Neural-network predictions for known or invented materials:

- Y4Zn9Ga3Pt8 in I4/mcm, No. 140: ML-r²SCAN density 11.1 g/cm³